Machine-learning estimates, not calculations

{"compound": "monoclinic MgV2O6(001)/ilmenite-type CaSnO3(0001) interface", "method": "ML-predicted r2SCAN+rVV10", "work of separation [J/m2]": 0.5}